{"compound": "cubic hafnium oxide (110) on a titanium disulfide (0001) substrate", "method": "ML-r2SCAN+rVV10", "interfacial dipole [eV]": -0.17}
{"compound": "indium (001) on a SrCaSi (001) substrate", "method": "ML-r2SCAN+rVV10", "interfacial dipole [eV]": 1.69}
{"compound": "Fm-3m CaS(100) on F-43m BP(111)B, fit 2", "method": "ML-r2SCAN+rVV10", "interfacial dipole [eV]": -2.31}
{"compound": "dicalcium silicate (100) on a RbLaSe₂ (0001) substrate", "method": "ML-r2SCAN+rVV10", "interfacial dipole [eV]": 1.22}
{"compound": "Ag₂BaSnSe₄ (001) on a magnesium silicide (110) substrate", "method": "ML-r2SCAN+rVV10", "interfacial dipole [eV]": 0.67}
{"compound": "P-3m1 SrMg2As2(0001) on F-43m InP(100), fit 2", "method": "ML-r2SCAN+rVV10", "interfacial dipole [eV]": -1.07}
{"compound": "Ccce AuSn4(010) on P4/ncc Sr3SiO5(101)", "method": "ML-r2SCAN+rVV10", "interfacial dipole [eV]": 1.38}
{"compound": "calcium carbonate (101̄4) on a hexagonal molybdenum ditelluride (0001) substrate", "method": "ML-r2SCAN+rVV10", "interfacial dipole [eV]": 0.06}
{"compound": "CuAl (001) on a ferroelectric orthorhombic zirconia (100) substrate", "method": "ML-r2SCAN+rVV10", "interfacial dipole [eV]": 0.11}
{"compound": "cubic carbon (111) on a CsS (010) substrate", "method": "ML-r2SCAN+rVV10", "interfacial dipole [eV]": 1.55}
{"compound": "diplatinum silicide (112) on a trigonal alumina (0001) substrate", "method": "ML-r2SCAN+rVV10", "interfacial dipole [eV]": 0.27}
{"compound": "RbSmO₂ (0001) on a c-BN (100) substrate", "method": "ML-r2SCAN+rVV10", "interfacial dipole [eV]": -2.13}
{"compound": "Fm-3m ScS(100) on Pm-3m BaSnO3(100)", "method": "ML-r2SCAN+rVV10", "interfacial dipole [eV]": -0.61}
{"compound": "Fm-3m Cu(111) on Ia-3 Dy2O3(110)", "method": "ML-r2SCAN+rVV10", "interfacial dipole [eV]": 2.24}
{"compound": "lead telluride (111) on a bismuth indate (010) substrate, fit 2", "method": "ML-r2SCAN+rVV10", "interfacial dipole [eV]": -0.14}
{"compound": "magnesium selenide (100) on a Cu₂CdSiTe₄ (103) substrate", "method": "ML-r2SCAN+rVV10", "interfacial dipole [eV]": -0.72}
{"compound": "F-43m CdTe(110) on P4/nmm BiOBr(001)", "method": "ML-r2SCAN+rVV10", "interfacial dipole [eV]": -0.01}
{"compound": "gallium phosphide (100) on a magnesium silicon nitride (010) substrate", "method": "ML-r2SCAN+rVV10", "interfacial dipole [eV]": 0.50}
{"compound": "BaAgP (101̄0) on a Ba₂PCl (101̄4) substrate", "method": "ML-r2SCAN+rVV10", "interfacial dipole [eV]": 1.05}
{"compound": "molybdenum disilicide (001) on a BaCu₂O₂ (001) substrate", "method": "ML-r2SCAN+rVV10", "interfacial dipole [eV]": 2.08}
{"compound": "TlErS₂ (0001) on a tin telluride (111) substrate", "method": "ML-r2SCAN+rVV10", "interfacial dipole [eV]": -0.39}
{"compound": "TbZn (100) on a beryllium aluminate (100) substrate", "method": "ML-r2SCAN+rVV10", "interfacial dipole [eV]": 0.62}
{"compound": "copper (100) on a K₂HgO₂ (110) substrate", "method": "ML-r2SCAN+rVV10", "interfacial dipole [eV]": 2.17}
{"compound": "barium fluoride (110) on an AlInN₂ (010) [wurtzite (10-10)] substrate", "method": "ML-r2SCAN+rVV10", "interfacial dipole [eV]": -2.11}
{"compound": "lithium chloride (100) on a RbSmO₂ (0001) substrate", "method": "ML-r2SCAN+rVV10", "interfacial dipole [eV]": 0.05}
{"compound": "Fm-3m K2SnCl6(100) on P63/mmc Na3As(10-10)", "method": "ML-r2SCAN+rVV10", "interfacial dipole [eV]": 0.50}
{"compound": "barium tungstate (101) on a gallium antimonide (100) substrate", "method": "ML-r2SCAN+rVV10", "interfacial dipole [eV]": -2.21}
{"compound": "BaAgSb (0001) on a SrMg₂As₂ (0001) substrate", "method": "ML-r2SCAN+rVV10", "interfacial dipole [eV]": -1.13}
{"compound": "barium fluoride (111) on a silver pertechnetate (001) substrate", "method": "ML-r2SCAN+rVV10", "interfacial dipole [eV]": -0.79}
{"compound": "Pm-3m LuMg(100) on Cmc21 Si2N2O(110)", "method": "ML-r2SCAN+rVV10", "interfacial dipole [eV]": -0.76}
{"compound": "P63/m PrBr3(10-10) on Fd-3m Ge(100)", "method": "ML-r2SCAN+rVV10", "interfacial dipole [eV]": 0.13}
{"compound": "disilicon dinitride oxide (100) on a CaSnF₆ (011̄2) substrate", "method": "ML-r2SCAN+rVV10", "interfacial dipole [eV]": 2.89}